Estimated by a model fitted to DFT

formula	space group	case	method	remark	result
monoclinic zirconium(IV) oxide	P2$_1$/c	substitutional Na on the Zr site adjacent to a N interstitial defect	surrogate HSE06	shallow levels aren't counted	(5-/4-) CTL above the VBM 4.36 eV
tetragonal SrTiO3	I4/mcm	Fe on Sr's site next to Zr on Ti's site	ML-predicted HSE06	shallow levels aren't counted	(1+/2+) CTL above the VBM 0.44 eV